# Predictions of a model fitted to DFT for possibly hypothetical materials (not first-principles results)

crystal	space group	system	functional	surface energy [J/m2]
Ba2Ca3Si5	Cmcm	(010) surface	ML-DFT-r2SCAN	0.44
TiGeTe4	Cmc21, no. 36	(041) facet	ML-r²SCAN+D4	0.22
PtTi4C3	R-3m, no. 166	(0001) facet	ML-DFT-r2SCAN	1.84
Ca3Mg5F16	C2/c	(91-1) surface	ML-r²SCAN+rVV10	0.79
BiAuO3	C2/c, no. 15	(112) facet	ML-DFT-r2SCAN	0.52
BiAsSe3	Pna21, no. 33	(201) facet	ML-DFT-r2SCAN	0.21
Y4PdAu3Al4	P63/mmc	(11-22) surface	ML-DFT-r2SCAN	1.33
TaMnW	P4/nmm, no. 129	(101) facet	ML-DFT-r2SCAN	3.02
CuAgSn4	C2/c, no. 15	(20-1) facet	ML-DFT-r2SCAN	0.45
Hf9W4S	P63/mmc	(10-10) surface	ML-DFT-r2SCAN	2.03
Y3Zn3Si2	P-1, no. 2	(2-21) facet	ML-DFT-r2SCAN	1.23
YPt12	I4/mmm, no. 139	(310) facet	ML-DFT-r2SCAN	1.61
ZrFe4Si2	Pnnm, no. 58	(130) facet	ML-DFT-r2SCAN	2.24
NaPbCl3	R-3, no. 148	(0001) facet	ML-r²SCAN+rVV10	0.18
Ba3SrAg4	Pmm2	(001) surface	ML-DFT-r2SCAN	0.34
ZrGa	Pbcm, no. 57	(120) facet	ML-DFT-r2SCAN	1.80